(001)-oriented tetragonal Pd2Ru2Be3 surface (I4/mmm)
functional: an ML model of the study of adsorption in HSE06+D4 (starting from r2SCAN's structures)
OH adsorption energy (HSE06+D4): 0.21 eV

orthorhombic BaAcMnS4 (Cmcm)
functional: ML-DFT (r2SCAN)
formation energy from the elements: -1.92 eV atom⁻¹

YGa–Ga2AsSb(110) interface
functional: ML-DFT (r2SCAN)
interfacial energy σ: -0.29 J/m²

Ba3(AlO3)P (P63/mmc), O vacancy
functional: ML-hybrid DFT (HSE06)
remark: further charges may be stable
(+/0) thermodynamic transition level above the valence band edge: 0.84 eV